{"compound": "PtCo₈CrTa₆Sc", "space_group": "P3̄m1", "method": "ML-DFT (r2SCAN)", "ΔHf [eV/atom]": -0.21}
{"compound": "Ge₁₃O₂₀", "space_group": "P1̄", "method": "ML-r2SCAN+U", "ΔHf [eV/atom]": -1.66}